- Tc(101̄0) covered by BaF₂(111), fit 4: ML-r2SCAN+rVV10 (remark: this method failed a lab check) separation work 0.93 J m⁻²
- Bi₂Te₃(0001) covered by Cr₂AlC(101̄0): ML-r2SCAN+rVV10 (remark: this method failed a lab check) separation work 0.66 J m⁻²
- NiS(112̄0) covered by RuP₂(010), fit 3: ML-r2SCAN+rVV10 (remark: this method failed a lab check) separation work 1.63 J m⁻²
- AgTcO₄(112) covered by YInO₃(101̄0): ML-r2SCAN+rVV10 (remark: this method failed a lab check) separation work 1.09 J m⁻²
- HfS₃(001) covered by cubic C(100): ML-r2SCAN+rVV10 (remark: this method failed a lab check) separation work 0.70 J m⁻²
- TiC(100) covered by PtSb(101̄0): ML-r2SCAN+rVV10 (remark: this method failed a lab check) separation work 1.19 J m⁻²
- RbHoO₂(101̄4) covered by V₃Sn(100): ML-r2SCAN+rVV10 (remark: this method failed a lab check) separation work 1.42 J m⁻²
- ZrMo₂(110) covered by hexagonal NbN(101̄1): ML-r2SCAN+rVV10 (remark: this method failed a lab check) separation work 4.62 J m⁻²